Estimates, from a fitted model

compound | ML-estimated static dielectric constant
Ba2Mg0.9Zn0.1WO6 is 19
Sr3In2Si3O12 is 10
Sr3Ti2Nb3InO16 is 50
CuAsH5O5 is 6.1
NdO4Sb is 15
Co0.34La4Ni2.66O9.78 is 25
Na4CoAuSe5 is 11
Fe0.5Ni0.5O is 13
Al0.75In0.25N is 10
CaIF (P4/nmm) is 8
La6BiN3O6 is 39
Na2Se0.4O0.6 is 9
Sr2CoO3 is 13
Ar0.34Zn0.66 is 12
Ti0.25Zr0.25Hf0.25Ge0.25O2 is 23
LiBrO2 (Imm2) is 6.0